crystal & functional & remark & electron barrier [eV] \\
\hline
a-Ge0.5Nb0.5O1.93N0.21/monolayer MoTe2 interface & ML-r2SCAN with hybrid band edges & a learned potential made the glass; this method failed a lab check & 0.1 \\
a-CaO/4H-SiC interface & ML-r2SCAN with hybrid band edges & a learned potential made the glass; this method failed a lab check & -0.6 \\
amorphous Ti1O1.22N0.52 on SiGe & ML-r2SCAN with hybrid band edges & a learned potential made the glass; this method failed a lab check & 0.2 \\
a-Hf0.7Tb0.3O1.85/monolayer MoS2 interface & ML-r2SCAN with hybrid band edges & a learned potential made the glass; this method failed a lab check; 4f levels left out & 2.8 \\
a-Nb0.6Si0.4O1.4P0.6/4H-SiC interface & ML-r2SCAN with hybrid band edges & a learned potential made the glass; this method failed a lab check & 0.6 \\
amorphous Ti1O1.22N0.52 on monolayer MoS2 & ML-r2SCAN with hybrid band edges & a learned potential made the glass; this method failed a lab check & 0.3 \\
a-Ta0.7Pr0.3O2/monolayer MoTe2 interface & ML-r2SCAN with hybrid band edges & a learned potential made the glass; this method failed a lab check; 4f levels left out & 1.4 \\
amorphous Ga0.9Ti0.1S1.13N0.28 on GaN & ML-r2SCAN with hybrid band edges & a learned potential made the glass; this method failed a lab check & 1.1 \\
a-TiSe1.22N0.52/4H-SiC interface & ML-r2SCAN with hybrid band edges & a learned potential made the glass; this method failed a lab check & -0.1 \\
a-Lu0.6Si0.4O1.7/GaAs interface & ML-r2SCAN with hybrid band edges & a learned potential made the glass; this method failed a lab check & 2.6 \\
amorphous Hf1O1.71N0.19 on Ga2AsP & ML-r2SCAN with hybrid band edges & a learned potential made the glass; this method failed a lab check & 1.5 \\
a-Y0.7Nb0.3O1.8/Ga2AsP interface & ML-r2SCAN with hybrid band edges & a learned potential made the glass; this method failed a lab check & 1.0 \\